# Estimates from a network trained on simulations for possibly hypothetical materials (not first-principles results)

We ran ML-r2SCAN on LaCu6Mo6 (Immm) and found that its universal anisotropy factor A_U is 0.42.
We ran ML-r2SCAN on Ti3O2Zn3 (Immm) and found that its universal anisotropy factor A_U is 0.47.
When C8H6ClNO2 (Pc) is calculated with ML-r2SCAN+rVV10, the universal anisotropy factor A_U is 4.1.
When Mg2AsSe (Cmmm) is calculated with ML-r2SCAN, the universal anisotropy factor A_U is 0.60.
We ran ML-r2SCAN+rVV10 on C23H15BrO (C2/m) and found that its universal anisotropy factor A_U is 4.1.
When S10H10F4N3NbO (Cc) is calculated with ML-r2SCAN+rVV10, the universal anisotropy factor A_U is 1.02.
We ran ML-r2SCAN on calcium tellurate (CaTeO4) (I41/amd) and found that its universal anisotropy factor A_U is 3.0.
We ran ML-r2SCAN+rVV10 on C20H24Te2N8Ru (I4) and found that its universal anisotropy factor A_U is 2.76.